Estimated by a model fitted to DFT

Fm-3m Th(100) on Pnma Cr3C2(100) was studied in surrogate r²SCAN+rVV10, where its work of separation equals 3.47 J/m².